Source of all values: a machine-learned model estimating the named method's output, not calculations or measurements. Some random noise has been added.

In the case of substitutional C on the Ge site at the Pd5In3 (relaxed from COD 1539292)/Ge(001) interface (remark: an idealized interface), the segregation energy (energy change on moving the dopant from inside the semiconductor to its most stable interface site) from ML-predicted r2SCAN is -0.01 eV.
ML-predicted r2SCAN dopant segregation energy (best interface site relative to the semiconductor interior, negative if the interface is preferred) for the Ga/SiGe(001) interface with the As_Si substitutional defect (remark: an idealized interface): about -1.5 eV.
With ML-predicted r2SCAN, the energy of segregation (dopant at the optimal interface site minus dopant in the semiconductor) for the Zr5Te4/Si(001) interface with the Sc_i defect (remark: an idealized interface) is about -2.6 eV.
Modelling the F_i defect at the Tl (hcp)/Si(001) interface (remark: an idealized interface) with ML-predicted r2SCAN, one finds that the segregation energy (negative when the best interface site is more stable than a site inside the semiconductor) is -2.08 eV.
The ML-predicted r2SCAN data give the segregation energy (minimum dopant energy over interface sites minus its energy within the semiconductor) for the Re (hcp)/Si(001) interface with one O atom in an interstitial position (remark: an idealized interface) as -0.7 eV.
